ML estimates:

Formula	Space group	Functional	Remark	Result
Hf4CuZn	P4/mmm	ML-DFT (r2SCAN)	-	absorptive part of the interband relative permittivity at 5 eV 8.3
Y2HgS4	Pnma	ML-DFT (r2SCAN)	-	total integrated IR intensity 3539 km/mol
(NO2)AsF6	C2/m	ML-r2SCAN+rVV10 shifted to the HSE06 gap	-	linear absorption coefficient (direct transitions, 589 nm) 0 per μm
DyPtSi2	Cmcm	ML-DFT (r2SCAN)	-	Debye velocity 2.8 km/s
La5Zr3Cu2SbP	P21/m	ML-DFT (r2SCAN)	-	best-axis ρλ 25 ×10⁻¹⁶ Ω m²
PtSn2 on AlGaSb2(110)	-	ML-r2SCAN with HSE06 band edges	this method failed a lab check	φBp 0.3 eV
LiAuZn	F-43m	ML-DFT (r2SCAN)	-	Poisson's ratio 0.39
Rb2CdSn2S4	Iba2	ML-r2SCAN+rVV10	-	longitudinal wave speed cL 3.1 km/s